* (001)-oriented CdBeSiO4 surface (space group Cmcm, orthorhombic): ML-DFT (r2SCAN) surface energy 1.05 J/m²
* (221)-oriented LaVO4 surface (space group Cc, monoclinic): ML-DFT (r2SCAN) surface energy 0.74 J/m²
* TiGa3NiAg9Te15 (space group Imm2), (110) surface: ML-r²SCAN+rVV10 surface energy 0.37 J/m²
* (01-12)-oriented MnNiCu2Al4 surface (space group R-3m, rhombohedral): ML-DFT (r2SCAN) surface energy 1.62 J/m²
* (102)-oriented NiCoV4O12 surface (space group P1, triclinic): ML-r²SCAN+U surface energy 0.59 J/m²
* Tl2Hg4Sr3Sn3O16 (space group P2), (001) surface: ML-DFT (r2SCAN) surface energy 0.82 J/m²
* (11-20)-oriented Ga2PtN surface (space group P-6m2, hexagonal): ML-r²SCAN+rVV10 surface energy 1.37 J/m²
* (111)-oriented Mn2Rh2O7 surface (space group Fd-3m, cubic): ML-DFT (r2SCAN) surface energy 1.28 J/m²